Predictions of a model fitted to DFT

compound, space group, functional, site magnetic moment (max.) [μB]
Cu6Ni3BiPtO14, F-43m, ML-r²SCAN+U, 1.6
Gd3Si2O6Br5, "C2/m, No. 12", ML-DFT-r2SCAN, 7